{"compound": "GeSc₅Ga₂", "space_group": "I4/mmm, no. 139", "method": "ML-r2SCAN", "mean interband ε2 from 800 to 2500 nm": 33}
{"compound": "Bi₂In₈DyTb", "space_group": "P-1, no. 2", "method": "ML-r2SCAN", "vibrational free energy (1000 K) [meV/atom]": -571}
{"compound": "HfTeSe", "space_group": "C2/m", "method": "ML-r2SCAN+rVV10", "cohesive energy [eV/atom]": 5.2}
{"compound": "AlSc₂Ge₂", "space_group": "Immm, no. 71", "method": "ML-r2SCAN", "width of hyperbolic range [eV]": 0.00}
{"compound": "Pd₃ZnTiRb₂Br₅F₉", "space_group": "P2₁/c, no. 14", "method": "ML-HSE06", "estimated least direct gap [eV]": 2.6}
{"compound": "SnPd₂La₂", "space_group": "Immm, no. 71", "method": "ML-r2SCAN", "width of hyperbolic range [eV]": 0.00}
{"compound": "Rh₂AgPd₂", "space_group": "I4/mmm, no. 139", "method": "ML-r2SCAN", "interband ε2 (0.75 eV)": 94}
{"compound": "CoN", "space_group": "F-43m", "method": "ML-r2SCAN", "largest spin moment within a sphere [μB]": 1.2}